Estimated by a model fitted to DFT

{"compound": "rhombohedral Bi2Te2S(0001)/tetragonal La2O2Te(102) junction", "method": "surrogate r2SCAN+rVV10", "work of separation (WoS) [J/m²]": 0.4}